# ML estimates for possibly hypothetical materials

We ran ML-HSE06 with spin–orbit coupling on a Zn$_{0.25}$Cd$_{0.75}$S$_{0.5}$Te$_{0.5}$/GaSb heterostructure, (001) orientation, at the in-plane lattice constant of GaSb (remark: this method failed a lab check) and found that its valence-band offset (Zn$_{0.25}$Cd$_{0.75}$S$_{0.5}$Te$_{0.5}$ minus GaSb) is -1.09 eV.
When CaYP7O20 (space group C2/c) is calculated with ML-DD-r2SCANH with spin-orbit coupling, the predicted band gap is 10.13 eV.
When a-ZrO$_{2}$-Bi$_{2}$O$_{3}$ (29.9 mol% Bi$_{2}$O$_{3}$, balance ZrO$_{2}$) is calculated with ML-r2SCAN+rVV10 (remark: a learned potential made the glass), the modulus of elasticity is 81 GPa.
We ran ML-DFT-r2SCAN on Pd$_{5}$Pt$_{2}$Cu$_{4}$ (space group C2/m) and found that its bulk modulus is 187 GPa.
When bilayer Ta$_{2}$Te$_{3}$ is calculated with ML-r2SCAN+rVV10 (remark: this method failed a lab check), the work of adhesion is 0.352 J/m^2.
When BaAgTeF (space group P4/nmm) is calculated with ML-DFT-HSE06, the optical permittivity ε$_{opt}$ is 5.47.
When an AlAsSb (62.5% Sb)/CdMgS (75% Cd) heterostructure, (001) orientation, at the in-plane lattice constant of Hg$_{0.125}$Cd$_{0.875}$S is calculated with ML-HSE06 with spin–orbit coupling (remark: this method failed a lab check), the conduction-band offset (Cd$_{0.75}$Mg$_{0.25}$S minus AlAs$_{0.375}$Sb$_{0.625}$) is -0.73 eV.
When Mg$_{3}$ZrO$_{5}$ (space group Pca2$_{1}$) is calculated with ML-DFT-HSE06, the ε$_{s}$ is 21.5.
When a-SiO$_{2}$-ZnO-SnO$_{2}$ (23 mol% ZnO and 19 mol% SnO$_{2}$, balance SiO$_{2}$) is calculated with ML-DFT-r2SCAN (remark: a learned potential made the glass), the static relative permittivity ε$_{r}$ is 6.96.
We ran ML-r2SCAN with HSE06 band edges on a NbNi$_{3}$ contact on Ge(001) (remark: this method failed a lab check) and found that its n-type Schottky barrier height is 0.54 eV.
When the tetragonal MoO$_{2}$(100)/LiF(100) interface is calculated with ML-r2SCAN+rVV10 with HSE06 band edges (remark: this method failed a lab check), the n-type Schottky barrier height is 5.58 eV.
When Hg$_{2}$SeCl$_{2}$ (space group P2$_{1}$/c) is calculated with ML-DFT-r2SCAN, the shear modulus G is 8.2 GPa.